Task: estimate the ML-HSE06 hybrid DFT result for a F dopant on a S site in palladium sulfide (No. 84) (remark: further charges may be stable).
Answer: (+1/0) charge transition level above the VBM 0.79 eV

Task: estimate the ML-r2SCAN+rVV10 with HSE06 band edges result for S on Cr's site in CsCrP2S7 (C2) (remark: further charges may be stable).
Answer: (+1/0) charge transition level above the VBM 0.94 eV

Q: What does ML-HSE06 hybrid DFT give for a missing N atom in Co3N4S (No. 8) (remark: further charges may be stable)?
A: The (+1/0) charge transition level above the VBM is 0.71 eV.

Task: estimate the ML-HSE06 hybrid DFT result for a native Se interstitial in ordered Mg0.2Cd0.8Se (No. 160) (remark: further charges may be stable).
Answer: (+1/0) charge transition level above the VBM 0.32 eV

Q: What does ML-HSE06 hybrid DFT give for a vanadium dopant on a Hf site in AgHfNaS6Sc2 (No. 2) (remark: further charges may be stable)?
A: The (+1/0) charge transition level above the VBM is 0.01 eV.

Task: estimate the ML-HSE06 hybrid DFT result for an Y dopant on a Sc site in Ga5O12Sc3 (No. 230) (remark: further charges may be stable).
Answer: (+1/0) charge transition level above the VBM 0.58 eV

Task: estimate the ML-r2SCAN with HSE06 band edges result for an In-on-Br antisite in Br2CuIn (No. 122) (remark: further charges may be stable).
Answer: (+1/0) charge transition level above the VBM 0.66 eV

Task: estimate the ML-HSE06 hybrid DFT result for a Tm dopant on a Pt site in Nb2Pt3S8 (No. 55) (remark: further charges may be stable; 4f levels left out).
Answer: (+1/0) charge transition level above the VBM 0.96 eV